Surrogate-model predictions

- Imma MgB7(010)/Pnma SrHfO3(001): surrogate r2SCAN+rVV10 ideal work of separation 2.05 J/m²
- Fm-3m InTe(100)/F-43m ScNiSb(100): surrogate r2SCAN+rVV10 (remark: this method failed a lab check: work of separation) ideal work of separation 1.64 J/m²
- P6_3/mmc NiSb(10-10)/Pm-3m SrHg(100): surrogate r2SCAN+rVV10 ideal work of separation 1.85 J/m²
- Fm-3m LiBr(100) on I-42m Cu2ZnGeSe4(001): surrogate r2SCAN+rVV10 ideal work of separation 0.46 J/m²